Estimated by a model fitted to DFT

- rhombohedral LaAlO3, niobium–nitrogen complex (Nb_{La}–N_{i}): surrogate hybrid DFT (HSE06) pairing energy for Nb_{La} (q = +1) + N_{i} (q = -1) → (Nb_{La}–N_{i}) (q = 0) (> 0 is attractive) 1.32 eV
- cubic C (Fd-3m), nitrogen–scandium complex (N_{C}–Sc_{C}): ML-hybrid DFT (HSE06) (remark: shallow levels aren't counted) (0/+1) thermodynamic transition level above the valence band edge 0.76 eV
- HfO2 (Pca21), Lu on Hf's site next to a vacancy of O: surrogate hybrid DFT (HSE06) pairing energy for Lu_{Hf} (q = -1) + V_{O} (q = +2) → (Lu_{Hf}–V_{O}) (q = +1) (> 0 is attractive) 0.72 eV
- tetragonal HfSiO4 (I41/amd), arsenic–sodium complex (As_{Hf}–Na_{Si}): surrogate hybrid DFT (HSE06) pairing energy for neutral defects (> 0 is attractive) 4.07 eV
- C54 TiSi2, hydrogen–vacancy pair moving on the silicon sublattice: ML-predicted DFT (r2SCAN) migration barrier 0.81 eV
- monoclinic HfZrO4 (Pc), boron–antimony complex (B_{Zr}–Sb_{Hf}), chemically ordered alloy: ML-predicted hybrid DFT (HSE06) pairing energy for Fermi energy at mid-gap (> 0 is attractive) 0.59 eV
- ordered zinc-blende SiGe, Co_{i} migration, q=+1: estimated hybrid DFT (HSE06) migration barrier 0.62 eV
- Ir, palladium–vacancy pair moving on the iridium sublattice: ML-predicted DFT (r2SCAN) migration barrier 2.48 eV
- β-Si3N4 (P63/m), Hf on Si's site next to Sn on Si's site: estimated hybrid DFT (HSE06) pairing energy for Hf_{Si} (q = 0) + Sn_{Si} (q = 0) → (Hf_{Si}–Sn_{Si}) (q = 0) (> 0 is attractive) -0.1 eV
- α-quartz GeO2, Mo_{i} migration, q=0: ML-DFT (r2SCAN) migration barrier 1.49 eV
- monoclinic InGaZnO4 (P2/m), scandium–strontium complex (Sc_{Ga}–Sr_{In}), chemically ordered alloy: ML-estimated hybrid DFT (HSE06) (remark: shallow levels aren't counted) (−1/0) thermodynamic transition level above the valence band edge 0.46 eV
- c-BN, magnesium–chromium complex (Mg_{B}–Cr_{i}): surrogate hybrid DFT (HSE06) (remark: shallow levels aren't counted) (0/+1) thermodynamic transition level below the conduction band edge 2.49 eV